# A fitted model's guesses for real and hypothetical materials (not simulated directly)

crystal; space group; functional; remark; result
P6/mmm TaB2(0001) on P4/nmm LaOF(101); -; ML-r2SCAN+rVV10 with HSE06 band edges; this method failed a lab check; φ_Bn 2.63 eV
amorphous SiO2/HfO2 with an oxide layer of 75% B and 25% Al; -; ML-r2SCAN; "a learned potential made the glass; this method failed a lab check; the HfO2 is largely crystalline"; threshold voltage shift ΔV_th -0.107 V
NaAl5P4Te2; I-4m2; ML-r2SCAN; -; compression modulus 60 GPa
monoclinic NbRuSb₂Se₆; C2/m; ML-r2SCAN; -; predicted E_gap 0.00 eV